Te₂Mo₄AsPt₂Se₇ in P6̄m2, (0001) surface plane | ML-RPBE | ΔE_O (RPBE): 1.98 eV
ML TiS₃/Os(0001) | ML-r2SCAN+rVV10 with HSE06 band edges (remark: this method failed a lab check) | electron Schottky barrier: 0.05 eV
tetragonal Zr₃Te(100)/orthorhombic Zn₂PN₃(100) interface | ML-r2SCAN+rVV10 with HSE06 band edges (remark: this method failed a lab check) | electron Schottky barrier: 1.81 eV
RbMgH3 in Pm-3m | ML-r2SCAN | CBM effective mass: 0.35 m₀